Machine-learning estimates, not calculations

Co2Si(100) [Pnma] on top of MoO2(100) [P4_2/mnm] | surrogate r²SCAN+rVV10 | separation work 1.76 J/m²
Fm-3m Cu(111) on P6/mmm LaCu2(10-11) | surrogate r²SCAN+rVV10 | separation work 2.64 J/m²
GaSb(100) [F-43m] on top of MnO2(100) [P4_2/mnm] | surrogate r²SCAN+rVV10 | separation work 1.26 J/m²
Pnma MoGe2(100) on Pnma Cr3C2(001) | surrogate r²SCAN+rVV10 | separation work 3.58 J/m²
Fm-3m LaSb(100) on I4/mmm Pt2Si(100) | surrogate r²SCAN+rVV10 | separation work 1.87 J/m²
Pm-3m NbIr3(100) on P63/mmc Ti2GaC(0001) | surrogate r²SCAN+rVV10 | separation work 6.49 J/m²
NdB6(111) [Pm-3m] on top of LaH2(110) [Fm-3m] | surrogate r²SCAN+rVV10 | separation work 1.26 J/m²
Li3PO4(100) [Pnma] on top of Li2O(111) [Fm-3m] | surrogate r²SCAN+rVV10 | separation work 0.51 J/m²
I-4 Zr3Te(100) on P-4m2 Ga2AsP(001) [zincblende (100)] | surrogate r²SCAN+rVV10 (remark: this method failed a lab check: work of separation) | separation work 2.57 J/m²
BiGaO3(001) [Pcca] on top of CaMgC2O6(10-14) [R-3] | surrogate r²SCAN+rVV10 | separation work 0.64 J/m²
Pm-3m MgPd(110) on Pm-3m CsPbBr3(110) | surrogate r²SCAN+rVV10 (remark: this method failed a lab check: work of separation) | separation work 0.55 J/m²
SrPd2(111) [Fd-3m] on top of Al(110) [Fm-3m] | surrogate r²SCAN+rVV10 | separation work 2.32 J/m²
Zr3AlN(001) [Cmcm] on top of SrGa2Te4(010) [Cccm] | surrogate r²SCAN+rVV10 (remark: this method failed a lab check: work of separation) | separation work 1.49 J/m²
R-3c Zr3O(10-11) on Fm-3m Rh2P(100) | surrogate r²SCAN+rVV10 | separation work 4.75 J/m²
I4/mmm TiGa3(001) on P4/mmm CoPt(101) | surrogate r²SCAN+rVV10 | separation work 4.15 J/m²
AuSn(10-11) [P6_3/mmc] on top of Co(10-10) [P6_3/mmc] | surrogate r²SCAN+rVV10 | separation work 2.81 J/m²